Neural-network predictions (not first-principles results)

Ag (111) coating on YAlO₃ (001)
functional: ML-r2SCAN+rVV10 with HSE06 band edges
electron barrier: 3.61 eV